Approximate values from a learned model for known or invented materials (not first-principles results):

[ML-r2SCAN+rVV10] P6̄m2 niobium nitride (101̄0)/P3̄m1 hafnium disulfide (0001) interface: minimum distance across the interface d_min = 3.20 Å
[ML-r2SCAN+rVV10] Im3̄m molybdenum(110)/C2/c neodymium metaborate (101̄) interface: minimum distance across the interface d_min = 2.19 Å
[ML-r2SCAN+rVV10] P6̄m2 gallium selenide (0001)/Fm3̄m barium oxide (100) interface: minimum distance across the interface d_min = 3.51 Å
[ML-r2SCAN+rVV10] Pnma lanthanum lutetium oxide (100)/Pm3̄m polonium(100) interface: minimum distance across the interface d_min = 2.31 Å
[ML-r2SCAN+rVV10] Pnma SrCaSi(100)/C2/c tantalum pentoxide (100) interface: minimum distance across the interface d_min = 2.32 Å
[ML-r2SCAN+rVV10] I4₁/amd zirconium silicate (100)/Fd3̄m germanium(111) interface: minimum distance across the interface d_min = 1.96 Å
[ML-r2SCAN+rVV10] I4₁/amd Mg₂NF(001)/Fddd silver selenate (011) interface, lattice match 2: minimum distance across the interface d_min = 2.02 Å
[ML-r2SCAN+rVV10] I4₁/amd dimolybdenum nitride (001)/P3̄m1 hafnium disulfide (0001) interface: minimum distance across the interface d_min = 2.48 Å
[ML-r2SCAN+rVV10] Fm-3m SrS(100) on Pnma InF3(010): minimum distance across the interface d_min = 2.37 Å
[ML-r2SCAN+rVV10] Fm3̄m sodium chloride (100)/Pm3̄m LaMg(100) interface, lattice match 3: minimum distance across the interface d_min = 2.99 Å
[ML-r2SCAN+rVV10] Pnma LaAsTe(101) on Pnma PtSi(100): minimum distance across the interface d_min = 2.53 Å
[ML-r2SCAN+rVV10] Pm3̄m barium zirconate (110)/C2/m magnesium metavanadate (001) interface: minimum distance across the interface d_min = 1.80 Å